Machine-learning estimates, not calculations

* tetragonal Ba2Nb5O9(001)/cubic TiC(100): surrogate r2SCAN+rVV10 work of separation 2.76 J/m²
* cubic TiC(100)/tetragonal Mn2Au(001): surrogate r2SCAN+rVV10 work of separation 2.65 J/m²
* cubic ZnAl2O4(110)/orthorhombic RbO(001): surrogate r2SCAN+rVV10 work of separation 0.59 J/m²
* Immm V3B4(001) on Pnma TiB(101): surrogate r2SCAN+rVV10 work of separation 4.71 J/m²